Estimates, from a fitted model

For each compound: ML-estimated band gap energy [electron volts]; ML-estimated polycrystalline Young's modulus [GPa]
LaRbTe$_{3}$Zn 2.0, 28.6
Ca$_{2}$ZnO$_{2}$Cl$_{2}$ 4.2, 88
Li$_{9}$Ta$_{3}$Ga$_{4}$S$_{18}$ 2.6, 60
CoCr$_{2}$O$_{3.96}$Te$_{0.04}$ 2.7, 203
Cu$_{8}$SiTe$_{6}$ 1.0, 60
Sr3Ge2Bi7Br3O16 3.0, 74
K3Ta2SbSe11 1.5, 24.5
Mg$_{1.92}$Mn$_{0.08}$PN$_{3}$ 4.4, 223
PZn$_{2}$BiO$_{6}$ 3.3, 103
CsGdZnSe$_{0.2}$S$_{2.8}$ (Cmcm) 3.6, 47.1
CaAlBr0.44O2F3.56 5.5, 70
LiSrF$_{3}$ 11.0, 111
Hg(YS$_{2}$)$_{2}$ (Fd-3m) 1.9, 62
Cu$_{2}$CdSn$_{0.07}$Ge$_{0.93}$S$_{4}$ 1.9, 75
HoFeS$_{3}$ 0.79, 98
AgSbPbSe$_{3}$ 0.76, 40.6